{"compound": "CdPd4PaTh4", "space_group": "P4/m", "method": "ML-r2SCAN", "formation enthalpy [eV per atom]": -0.60}